Estimates for ideal, clean interfaces

## Pm-3n Nb3Ge(100) on I-4 Zr3Te(100)
estimated r2SCAN+rVV10 results
work per unit area to separate the interface into two free surfaces: 3.35 J m-2

## CoSn2(100)/Cs2PbCl6(111) interface
estimated r2SCAN+rVV10 results
remark: this method failed a lab check: work of separation
work per unit area to separate the interface into two free surfaces: 0.98 J m-2

## Gd2BiO2(101)/Ba4As2O(101) interface
estimated r2SCAN+rVV10 results
remark: this method failed a lab check: work of separation
work per unit area to separate the interface into two free surfaces: 1.14 J m-2

## tetragonal HfO2(001)/La2O2Te(102) interface
estimated r2SCAN+rVV10 results
work per unit area to separate the interface into two free surfaces: 0.75 J m-2

## Pm-3n Nb3Au(100) on R-3 ZnTiO3(10-14)
estimated r2SCAN+rVV10 results
remark: this method failed a lab check: work of separation
work per unit area to separate the interface into two free surfaces: 2.32 J m-2

## Cd(0001)/B-terminated MgB2(0001) (aluminium diboride type)
estimated r2SCAN+rVV10 results
remark: this method has passed no lab check, and failed one on pairs that react
reversible work per unit area to separate the interface into two free surfaces: 2.14 J m-2

## Ag(111)/TiSi(001) (FeB type)
estimated r2SCAN+rVV10 results
remark: this method has passed no lab check, and failed one on pairs that react
reversible work per unit area to separate the interface into two free surfaces: 2.16 J m-2

## Ta6S(100)/CsAu(110) interface
estimated r2SCAN+rVV10 results
remark: this method failed a lab check: work of separation
work per unit area to separate the interface into two free surfaces: 1.32 J m-2

## TiSb2(112)/Ti3Al(10-10) interface
estimated r2SCAN+rVV10 results
work per unit area to separate the interface into two free surfaces: 3.24 J m-2

## P63/mmc Ti(10-10) on Im-3m Nb(110)
estimated r2SCAN+rVV10 results
work per unit area to separate the interface into two free surfaces: 4.24 J m-2

## V3B2(100)/ScNi2(111) interface
estimated r2SCAN+rVV10 results
work per unit area to separate the interface into two free surfaces: 4.92 J m-2

## NbPd3(101)/IrGe4(10-10) interface
estimated r2SCAN+rVV10 results
work per unit area to separate the interface into two free surfaces: 3.69 J m-2

## Li(111)/WSe2(0001) interface
estimated r2SCAN+rVV10 results
remark: this method failed a lab check: work of separation
work per unit area to separate the interface into two free surfaces: 0.79 J m-2

## AuBr(001)/cubic SrZrO3(100) interface
estimated r2SCAN+rVV10 results
work per unit area to separate the interface into two free surfaces: 0.34 J m-2

## Cu6Sn5(001)/Ag(100) interface
estimated r2SCAN+rVV10 results
work per unit area to separate the interface into two free surfaces: 1.89 J m-2

## BeAl2O4(100)/BeO2H2(011) interface
estimated r2SCAN+rVV10 results
work per unit area to separate the interface into two free surfaces: 1.49 J m-2

## AgMg(110) on Mo-ended Mo3Si(110) (A15 structure)
estimated r2SCAN+rVV10 results
remark: this method has passed no lab check, and failed one on pairs that react
reversible work per unit area to separate the interface into two free surfaces: 2.73 J m-2

## Cu2SnTe3(010)/SmRh(111) interface
estimated r2SCAN+rVV10 results
work per unit area to separate the interface into two free surfaces: 2.11 J m-2

## InN(11-20)/Sc2Te3(001) interface
estimated r2SCAN+rVV10 results
work per unit area to separate the interface into two free surfaces: 0.8 J m-2

## TaAs2(10-1)/Lu2SiO5(20-1) interface
estimated r2SCAN+rVV10 results
remark: this method failed a lab check: work of separation
work per unit area to separate the interface into two free surfaces: 0.93 J m-2

## Ru5Si3(100)/Mo(110) interface
estimated r2SCAN+rVV10 results
work per unit area to separate the interface into two free surfaces: 5.3 J m-2

## I4/mcm BaTe2(112) on Pnma SnS(100)
estimated r2SCAN+rVV10 results
work per unit area to separate the interface into two free surfaces: 0.41 J m-2

## I4/mmm MoSi2(001) on Im-3m Mo(110)
estimated r2SCAN+rVV10 results
work per unit area to separate the interface into two free surfaces: 4.63 J m-2

## Pm-3m YMg(100) on I41/amd YSi2(103)
estimated r2SCAN+rVV10 results
work per unit area to separate the interface into two free surfaces: 2.59 J m-2